formula  space group  case  theory  remark  result
monoclinic Nd3Ga18AgTeAu4  P2/m, #10  -  ML-r2SCAN meta-GGA  -  maximum ρλ over the transport axes 64 ×10⁻¹⁶ Ω m²
Sm7Cr18Cl3O36  Cm  -  ML-r2SCAN+U  -  average phonon wavenumber 375 cm⁻¹
tetragonal Ti2Nb2VMo2 intermetallic  I4mm, #107  -  ML-r2SCAN meta-GGA  -  cohesive energy 5.48 eV/atom
orthorhombic Ra(HF2)2  Fddd, #70  -  ML-r2SCAN meta-GGA  -  ε_ion 5.5
cubic RhIrCuSi (rhodium iridium copper silicide)  F-43m, #216  -  ML-r2SCAN meta-GGA  probably metallic, and in good metals electrons carry most of the heat  minimum lattice thermal conductivity κ_min 1.13 W/m-K
orthorhombic RbVS2 (rubidium vanadium sulfide)  Fddd, #70  -  ML-r2SCAN+rVV10  -  d ln M/d ln V 0.19
rhombohedral Bi2P2Se6  R-3, #148  -  ML-r2SCAN+rVV10 shifted to the HSE06 gap  -  n(0) 3.39
monoclinic silver niobium oxide  P21/m, #11  -  ML-r2SCAN meta-GGA  -  single-crystal elastic constant C13 58 GPa
rhombohedral Co3Sn2 intermetallic  R-3m, #166  (0001) slab  ML-r2SCAN meta-GGA  -  average surface stress (fxx + fyy)/2 (positive in tension) 2.24 N/m
rhombohedral LaMnTiTe4 (lanthanum manganese titanium telluride)  R-3, #148  -  ML-r2SCAN meta-GGA  -  electron effective mass along [001] 2.79 m₀
trigonal Ti2Zn2PdPtRh2  P3m1, #156  -  ML-r2SCAN meta-GGA  -  imaginary part of the interband dielectric function at 1.25 eV 23.9
trigonal Li4Ag2B3F15  P3, #143  -  ML-r2SCAN+U  -  hydrostatic pressure coefficient of the energy gap 8 meV/GPa
orthorhombic BaLaAuTeS2  Cmcm, #63  -  ML-r2SCAN+rVV10 and r2SCAN  -  electron-polaron binding energy Eb 48 meV
PrNi2Si2  I4/mmm  -  ML-r2SCAN meta-GGA  -  average speed of sound 3.68 km/s
ZnV2O2F8  P-1  -  ML-HSE06 hybrid DFT  -  predicted min. direct gap 5.26 eV
hexagonal BaBi4Si3O13  P63, #173  -  ML-r2SCAN shifted to the HSE06 gap  -  long-wavelength birefringence 0.029
monoclinic Y7ScAg8O16 (yttrium scandium silver oxide)  P21, #4  -  ML-r2SCAN meta-GGA  -  valence band DOS mass 4.7 m₀
BaPd2Ti2O7  I4/mmm  -  ML-r2SCAN+U and HSE06  -  electronic part of the polarisability (αel) 22.4 Å³ per formula unit
orthorhombic Na3In3HfS8 (sodium indium hafnium sulfide)  Fddd, #70  -  ML-r2SCAN and r2SCAN+rVV10  -  n_max − n_min 0.305
rhombohedral Mg2SeBr2  R-3m, #166  -  ML-r2SCAN+rVV10  -  valence band DOS mass 4.6 m₀
Ta7SiNiPdW2  R3m  -  ML-r2SCAN meta-GGA  -  vl 4.86 km/s
tetragonal Mg14ZnCoO16 (magnesium zinc cobalt oxide)  P4/mmm, #123  -  ML-r2SCAN+U  -  F_vib(600 K) -15 meV atom⁻¹
monoclinic Tl3Ca2PaSe6 (thallium calcium protactinium selenide)  C2/m, #12  -  ML-r2SCAN+rVV10 shifted to the HSE06 gap  -  limiting efficiency of a 0.5-micrometre-thick solar cell based on the direct absorption spectrum 7.6 %
CsHfFeO6  Imma  -  ML-r2SCAN meta-GGA  -  E(VB) − E(VB−1) in the spin channel of the valence-band maximum 0.013 eV